Output of a DFT surrogate for materials that may not exist

[ML-r2SCAN] Fe5SCl4 (I41/a): estimated band-gap energy = 0.46 eV